Learned estimates of DFT results (not first-principles results):

Calculations on Ba3GeTe6P3 in C2/m with ML-r2SCAN+rVV10 (remark: without LO-TO splitting) yield a top optical phonon of 457 cm⁻¹. With ML-r²SCAN, we obtain for Li2HfTiIr2GeSi in R3m (remark: without LO-TO splitting) a top optical phonon of 439 cm⁻¹. With ML-r²SCAN, we obtain for Li6HgS4 in P6_3mc (remark: without LO-TO splitting) a top optical phonon of 422 cm⁻¹. With ML-r²SCAN, we obtain for Li2MgH4 in Pbam (remark: without LO-TO splitting) a top optical phonon of 1399 cm⁻¹. With ML-r2SCAN+U, we obtain for Nd4V5Si4O22 in P-1 (remark: without LO-TO splitting) a top optical phonon of 1005 cm⁻¹. Calculations on NaYScTaO6 in Pc with ML-LDA (remark: without LO-TO splitting) yield a top optical phonon of 822 cm⁻¹. With ML-r2SCANh, we obtain for Zn4SeS3 in P42/m (remark: without LO-TO splitting) a top optical phonon of 332 cm⁻¹. Calculations on Ca2CdP2 in Cmc2_1 with ML-r²SCAN (remark: without LO-TO splitting) yield a top optical phonon of 300 cm⁻¹. Calculations on K4CaCdAu8S8 in P4_3 with ML-r²SCAN (remark: without LO-TO splitting) yield a top optical phonon of 373 cm⁻¹. With ML-r²SCAN, we obtain for LaMo6Te8 in R-3 (remark: without LO-TO splitting) a top optical phonon of 268 cm⁻¹. With ML-r²SCAN, we obtain for BiIr2O6 in P-31m (remark: without LO-TO splitting) a top optical phonon of 629 cm⁻¹. Calculations on Mg3ZnP3RhS12F4 in R-3 with ML-r²SCAN (remark: without LO-TO splitting) yield a top optical phonon of 673 cm⁻¹. Calculations on FeLiF3 in P-1 with ML-r2SCAN+U+rVV10 (remark: without LO-TO splitting) yield a top optical phonon of 518 cm⁻¹. With ML-r²SCAN, we obtain for Al2In2Ge3H6O15 in P2_1 (remark: without LO-TO splitting) a top optical phonon of 3460 cm⁻¹. Calculations on CaSi in Fm-3m with ML-HSEsol (remark: without LO-TO splitting) yield a top optical phonon of 317 cm⁻¹. With ML-r²SCAN, we obtain for YSiF7 in P21/m (remark: without LO-TO splitting) a top optical phonon of 800 cm⁻¹. With ML-r²SCAN, we obtain for Ag3NbS4 in Pmn2_1 (remark: without LO-TO splitting) a top optical phonon of 420 cm⁻¹. With ML-PBEsol+U, we obtain for AgRhTeO6 in P-31c (remark: without LO-TO splitting) a top optical phonon of 626 cm⁻¹. Calculations on C6H16Cl4Cu2Mg2 in P2_1/c with ML-r2SCAN+rVV10 (remark: without LO-TO splitting) yield a top optical phonon of 3156 cm⁻¹. With ML-r²SCAN, we obtain for CsNiH3 in Pm-3m (remark: without LO-TO splitting) a top optical phonon of 1362 cm⁻¹. Calculations on Be4TeSe3 in P3m1 with ML-r2SCAN+rVV10 (remark: without LO-TO splitting) yield a top optical phonon of 615 cm⁻¹. Calculations on La2Pt2O7 in Fd-3m with ML-r²SCAN (remark: without LO-TO splitting) yield a top optical phonon of 629 cm⁻¹. With ML-r²SCAN, we obtain for LiCaPaF8 in R-3m (remark: without LO-TO splitting) a top optical phonon of 568 cm⁻¹. Calculations on CaCuSr14O16 in Pmmm with ML-r²SCAN (remark: without LO-TO splitting) yield a top optical phonon of 476 cm⁻¹.